{"formula": "BaNiO6Pu", "sg": "C2/c, monoclinic", "xc": "ML-r2SCAN meta-GGA", "formation energy from the elements [eV/atom]": -2.26}